Neural-network predictions for real and hypothetical materials (not calculations).

At the ML-r2SCAN level, a film of crystalline Al₃Ta on Al₂O₃, with 4.5 O/nm² at the interface (remark: a learned potential made the glass; this method failed a lab check) shows an EWF of 3.62 eV.